crystal & functional & remark & static dielectric constant \\
\hline
amorphous magnesium indium zinc gallium oxide (Mg₀.₃₁In₀.₂₇Zn₀.₂₁Ga₀.₂₁O₁.₂₄) & ML-r2SCAN meta-GGA & a learned potential made the glass & 12.7 \\
amorphous zirconium gallium oxide (Zr₀.₉Ga₀.₁O₁.₉₅) & ML-r2SCAN meta-GGA & a learned potential made the glass & 22.9 \\
amorphous Zr55Hf28La17 oxide & ML-r2SCAN meta-GGA & a learned potential made the glass & 22.9 \\
amorphous Ta49Sb45Si6 oxide & ML-r2SCAN meta-GGA & a learned potential made the glass & 16.4 \\
amorphous scandium tungsten oxide (Sc₀.₅₇W₀.₄₃O₂.₁₄₅) & ML-r2SCAN meta-GGA & a learned potential made the glass & 15.1 \\
amorphous hafnium titanium phosphorus oxide (Hf₀.₄₇Ti₀.₃₆P₀.₁₇O₂.₀₈₅) & ML-r2SCAN meta-GGA & a learned potential made the glass & 17.0 \\
amorphous zirconium phosphorus oxide (Zr₀.₇₂P₀.₂₈O₂.₁₄) & ML-r2SCAN meta-GGA & a learned potential made the glass & 15.8 \\
amorphous bismuth tellurium titanium oxide (Bi₀.₄₃Te₀.₃₆Ti₀.₂₁O₁.₇₈₅) & ML-r2SCAN meta-GGA & a learned potential made the glass & 26.5 \\